A fitted model's guesses for known or invented materials.

[ML-r2SCAN+rVV10] silver tantalum telluride (Ag3TaTe4) [P-43m, #215] (remark: without LO-TO splitting): highest zone-center phonon = 201 cm⁻¹